Surrogate-model predictions

crystal; space group; case; theory; remark; result
zincblende SiGe; F-43m; B_{Si}-K_{i} pair, an ordered alloy; surrogate HSE06; -; pairing energy (Fermi level in the middle of the gap, positive means attraction) 0.36 eV
wurtzite AlN; -; Nb_{Al}-Zr_{Al} pair; ML-predicted HSE06; shallow levels aren't counted; E(+3/+2) - E_VBM 2.31 eV
β-Si3N4; -; Y_{Si}-O_{i} pair; estimated HSE06; -; pairing energy ((Y_{Si}-O_{i}) (q = -2) from Y_{Si} (q = -1) + O_{i} (q = -1), positive means attraction) 0.21 eV
θ-Al2O3; -; Va_{O}-mediated Se_{O} diffusion, q = 0; surrogate r2SCAN; -; migration barrier 4.21 eV
4H-SiC; P63mc; As on Si's site next to Au on Si's site; surrogate HSE06; -; pairing energy ((As_{Si}-Au_{Si}) (q = +1) from As_{Si} (q = +1) + Au_{Si} (q = 0), positive means attraction) 0.13 eV
monoclinic HfO2; P21/c; K_{i}-Na_{i} pair; ML-estimated HSE06; -; pairing energy (neutral pair from neutral constituents, positive means attraction) 0.66 eV
3C-GaP; -; Li_{Ga}-Zr_{Ga} pair; ML-estimated HSE06; -; pairing energy (Fermi level in the middle of the gap, positive means attraction) 0.88 eV
zinc-blende InP; F-43m; Zn on In's site next to interstitial Cu; surrogate HSE06; -; pairing energy (neutral pair from neutral constituents, positive means attraction) 1.86 eV